# ML estimates for real and hypothetical materials (not simulated directly)

Cs2KRbSn2Br8 (Imma) was studied in ML-r²SCAN+rVV10, where its energy offset of the second conduction band from the first equals 0.00 eV.
SnGa2Ca3O8 (Imm2) was studied in ML-r²SCAN, where its energy offset of the second conduction band from the first equals 2.44 eV.
Rb6Ge4Ir3F25 (Cm) was studied in ML-r²SCAN+rVV10, where its energy offset of the second conduction band from the first equals 0.24 eV.
MnZr2Ce3Sr6S18 (P2_1) was studied in ML-r²SCAN+rVV10, where its energy offset of the second conduction band from the first equals 0.00 eV.
ZrTlCsF6 (P312) was studied in ML-r²SCAN, where its energy offset of the second conduction band from the first equals 0.77 eV.
Within ML-r²SCAN+rVV10, Ba5S4Se (Immm) is found to have an energy offset of the second conduction band from the first of 0.06 eV.
Zn7P4W3O26 (P3m1) was studied in ML-r²SCAN, where its energy offset of the second conduction band from the first equals 0.07 eV.
Within ML-r²SCAN, SnZr3Hf2O12 (Fd-3m) is found to have an energy offset of the second conduction band from the first of 0.25 eV.
V9Sc6SrO25 (R3m) was studied in ML-r²SCAN+rVV10, where its energy offset of the second conduction band from the first equals 0.06 eV.
VCs3O3Se (R3c) was studied in ML-r²SCAN, where its energy offset of the second conduction band from the first equals 0.00 eV.
Within ML-r²SCAN, SrCaP8Au4 (I4/mmm) is found to have an energy offset of the second conduction band from the first of 0.43 eV.
Rb2SiO4 (C2/m) was studied in ML-r²SCAN+rVV10, where its energy offset of the second conduction band from the first equals 0.96 eV.
Sr2InSe4 (P-1) was studied in ML-r²SCAN+rVV10, where its energy offset of the second conduction band from the first equals 0.20 eV.
Within ML-r²SCAN+rVV10, C8F8Br2Se (P21) is found to have an energy offset of the second conduction band from the first of 0.04 eV.
Within ML-r²SCAN+rVV10, KGaS3 (P1) is found to have an energy offset of the second conduction band from the first of 0.33 eV.
Within ML-r²SCAN, Au6TlCs7I2 (Cmce) is found to have an energy offset of the second conduction band from the first of 0.03 eV.